Sc3Rh3Al2Si in P-62m was studied in ML-r2SCAN, where its shear modulus equals 55 GPa.

MgHfZr2N4 in P4/mmm was studied in ML-r2SCAN, where its shear modulus equals 181 GPa.

Within ML-r2SCAN, SrBi2O3(WO3) in R3 is found to have a shear modulus of 21 GPa.

Si3RhTe6 in P21/m was studied in ML-r2SCAN+rVV10, where its shear modulus equals 15 GPa.

Ca4La10In2Pd3 in Immm was studied in ML-r2SCAN, where its shear modulus equals 16 GPa.

Cu3Al4SbSe6 in R3 was studied in ML-r2SCAN, where its shear modulus equals 30 GPa.

Ca3MgInGa2Cu2 in C2/m was studied in ML-PBEsol, where its shear modulus equals 28 GPa.

Within ML-r2SCAN, KEu2F8 in C2/m is found to have a shear modulus of 27 GPa.

K2Zn2AsP in P-6m2 was studied in ML-r2SCAN+rVV10, where its shear modulus equals 29 GPa.

Hf3Zr2Ga in Cmmm was studied in ML-r2SCAN, where its shear modulus equals 47 GPa.

Within ML-r2SCAN, Mg3Pd3Au2 in Pbam is found to have a shear modulus of 46 GPa.

Within ML-r2SCAN, WNb2Ge2 in P4/mbm is found to have a shear modulus of 96 GPa.